{"compound": "TaSe2/single-layer TiS3", "method": "ML-r2SCAN+rVV10 with HSE06 band edges", "remark": "this method failed a lab check", "electron barrier [eV]": 0.79}
{"compound": "K3OBr", "space_group": "#221", "method": "ML-r2SCAN+rVV10", "hole mass [m_e]": 1.75}
{"compound": "tin(II) sulfide (SnS)", "space_group": "#62", "system": "(0 1 1)-oriented surface", "method": "ML-r²SCAN", "surface energy [J/m²]": 0.22}
{"compound": "cubic TiN(100) deposited on orthorhombic Sr2Ge(001)", "method": "ML-r2SCAN+rVV10 with HSE06 band edges", "remark": "this method failed a lab check", "electron barrier [eV]": 0.52}
{"compound": "crystalline NbAlN2 on amorphous HfO2 with 7 O/nm² between them", "method": "ML-r²SCAN", "remark": "a learned potential made the glass; this method failed a lab check", "effective work function [eV]": 4.60}
{"compound": "NbB2/AlGaN2(000-1) Schottky contact", "method": "ML-r2SCAN with HSE06 band edges", "remark": "this method failed a lab check", "electron barrier [eV]": 1.91}
{"compound": "GaCdON", "space_group": "#29", "system": "sulfur substituting for nitrogen", "method": "ML-r2SCAN with HSE06 band edges", "remark": "further charges may be stable", "transition level above valence band (+1/0) [eV]": 1.64}
{"compound": "metallic rhodium (Rh)", "system": "isolated W impurity", "method": "ML-r²SCAN", "heat of solution from its element [eV]": -1.14}
{"compound": "Ni(111) on CaTiO3(100) (orthorhombic perovskite structure)", "method": "ML-r2SCAN+rVV10 with HSE06 band edges", "electron barrier [eV]": 0.24}
{"compound": "tetragonal MoSi2(110)/cubic MgSe(100) interface", "method": "ML-r2SCAN+rVV10", "remark": "this method failed a lab check", "work of separation [J/m²]": 0.90}
{"compound": "amorphous silicon strontium aluminum yttrium oxynitride (Sr/(Si+Sr+Al+Y) = 0.34, Al/(Si+Sr+Al+Y) = 0.16, Y/(Si+Sr+Al+Y) = 0.07, N/(N+O) = 0.17)", "method": "an ML model of a learned potential", "density [g/cm³]": 3.55}
{"compound": "amorphous Hf0.61Ti0.3Ta0.09O2.04", "method": "ML-r2SCAN+rVV10", "remark": "a learned potential made the glass", "Young's modulus [GPa]": 137}
{"compound": "Sn6Cu3Sr7Cs2", "space_group": "#58", "system": "(0 1 1)-oriented surface", "method": "ML-r2SCAN+rVV10", "surface energy [J/m²]": 0.58}
{"compound": "Pd3In3O11", "space_group": "#201", "system": "Pd–In antisite pair, charge: 0", "method": "ML-r²SCAN", "energy to exchange two nearby atoms [eV]": 1.29}
{"compound": "YRhSi", "space_group": "P213", "method": "ML-r²SCAN", "bulk modulus [GPa]": 119}
{"compound": "WMo4Al", "space_group": "C2/m", "system": "(40-1) surface", "method": "ML-r²SCAN", "surface energy [J/m²]": 3.01}